Estimated by a model fitted to DFT

{"formula": "ZrRu (110) on a PbBrF (001) substrate", "xc": "ML-estimated r2SCAN+rVV10", "remark": "this method failed a lab check: work of separation", "work of separation [J/m²]": 1.11}
{"formula": "C2/c MgGeO3(11-1) on Cmce FeSi2(110)", "xc": "ML-estimated r2SCAN+rVV10", "work of separation [J/m²]": 1.48}
{"formula": "Nb3Sn (100) on a SrTiN2 (001) substrate", "xc": "ML-estimated r2SCAN+rVV10", "remark": "this method failed a lab check: work of separation", "work of separation [J/m²]": 1.8}
{"formula": "TaNi3 (100) on a LaNi2 (111) substrate", "xc": "ML-estimated r2SCAN+rVV10", "work of separation [J/m²]": 3.39}
{"formula": "tetragonal YSi2 (001) on a PrCd (111) substrate", "xc": "ML-estimated r2SCAN+rVV10", "work of separation [J/m²]": 2.22}
{"formula": "Pmc21 AlGaN2(100) [wurtzite (11-20)] on P42/mbc SeO2(100)", "xc": "ML-estimated r2SCAN+rVV10", "work of separation [J/m²]": 1.05}
{"formula": "cubic CuI (110) on a RbO (011) substrate", "xc": "ML-estimated r2SCAN+rVV10", "work of separation [J/m²]": 0.26}
{"formula": "TiO2-terminated cubic perovskite-structured SrTiO3 (001) covered by Os (0001)", "xc": "ML-estimated r2SCAN+rVV10", "remark": "this method failed a lab check: a work of adhesion's change between two substrates", "work of separation [J/m²]": 1.71}
{"formula": "Fm-3m Pd(100) on Pm-3m TiRe(100)", "xc": "ML-estimated r2SCAN+rVV10", "work of separation [J/m²]": 5.03}
{"formula": "Pd3P2S8 (0001) on a CaZn2P2 (0001) substrate", "xc": "ML-estimated r2SCAN+rVV10", "work of separation [J/m²]": 0.17}
{"formula": "fluorite-structured CaF2 (110) covered by Ag (001)", "xc": "ML-estimated r2SCAN+rVV10", "remark": "this method failed a lab check: a work of adhesion's change between two substrates", "work of separation [J/m²]": 0.52}
{"formula": "VN (100) on a NiSb (10-11) substrate", "xc": "ML-estimated r2SCAN+rVV10", "work of separation [J/m²]": 2.17}
{"formula": "rock salt-structured ZrC (110) covered by Li (110)", "xc": "ML-estimated r2SCAN+rVV10", "remark": "this method has passed no lab check, and failed one on pairs that react", "work of separation [J/m²]": 2.35}
{"formula": "Sn (100) on a Na2O (111) substrate", "xc": "ML-estimated r2SCAN+rVV10", "remark": "this method failed a lab check: work of separation", "work of separation [J/m²]": 0.44}
{"formula": "R-3m TlBiS2(10-14) on Cmc21 BaMgF4(010)", "xc": "ML-estimated r2SCAN+rVV10", "work of separation [J/m²]": 0.52}
{"formula": "Ni2Si (001) on a CaHBr (001) substrate", "xc": "ML-estimated r2SCAN+rVV10", "remark": "this method failed a lab check: work of separation", "work of separation [J/m²]": 0.41}
{"formula": "Nb3Au (110) on an Au (111) substrate", "xc": "ML-estimated r2SCAN+rVV10", "work of separation [J/m²]": 3.89}
{"formula": "SrGa4 (112) on a LaSF (001) substrate", "xc": "ML-estimated r2SCAN+rVV10", "remark": "this method failed a lab check: work of separation", "work of separation [J/m²]": 0.69}
{"formula": "Pm-3n Mo3Ga(111) on P63/mmc Ti2AlC(0001)", "xc": "ML-estimated r2SCAN+rVV10", "work of separation [J/m²]": 4.24}
{"formula": "TaMoN (001) on a BaWO4 (001) substrate", "xc": "ML-estimated r2SCAN+rVV10", "remark": "this method failed a lab check: work of separation", "work of separation [J/m²]": 1.05}
{"formula": "CrB (021) on an AuSn4 (001) substrate", "xc": "ML-estimated r2SCAN+rVV10", "work of separation [J/m²]": 2.86}
{"formula": "P-4m2 Ga2AsP(100) [zincblende (110)] on P-43m Cu3TaSe4(110)", "xc": "ML-estimated r2SCAN+rVV10", "work of separation [J/m²]": 0.87}
{"formula": "rock salt-structured MgO (001) covered by Ga (010)", "xc": "ML-estimated r2SCAN+rVV10", "remark": "this method failed a lab check: a work of adhesion's change between two substrates", "work of separation [J/m²]": 0.42}
{"formula": "CuCrO2 (1-102) on a BaF2 (110) substrate", "xc": "ML-estimated r2SCAN+rVV10", "work of separation [J/m²]": 0.83}